Surrogate-model predictions

P3121 BeF2(10-11) on P42/mnm SnO2(110) | ML-estimated r²SCAN+rVV10 | work of separation per unit area: 1.33 J/m^2
Fd-3m LaNi2(110) on Pbcn Mo2C(010) | ML-estimated r²SCAN+rVV10 | work of separation per unit area: 3.66 J/m^2
monoclinic Pd₅B₂ (100) on top of hexagonal C (0001) | ML-estimated r²SCAN+rVV10 | work of separation per unit area: 0.79 J/m^2
I41/amd Mo2N(001) on Pm-3m CsPbF3(100) | ML-estimated r²SCAN+rVV10 (remark: this method failed a lab check: work of separation) | work of separation per unit area: 1.01 J/m^2
orthorhombic BiTi₈O₇ (010) on top of rhombohedral LiPb (011̄2) | ML-estimated r²SCAN+rVV10 | work of separation per unit area: 0.88 J/m^2
orthorhombic WP₂ (111) on top of trigonal Sm₂O₂S (0001) | ML-estimated r²SCAN+rVV10 (remark: this method failed a lab check: work of separation) | work of separation per unit area: 1.29 J/m^2
cubic Nb₃Sn (110) on top of orthorhombic Sr₃GeO (100) | ML-estimated r²SCAN+rVV10 (remark: this method failed a lab check: work of separation) | work of separation per unit area: 1.9 J/m^2
orthorhombic Ag₂BaSnSe₄ (010) on top of orthorhombic Ag₂BaSnS₄ (010) | ML-estimated r²SCAN+rVV10 | work of separation per unit area: 0.85 J/m^2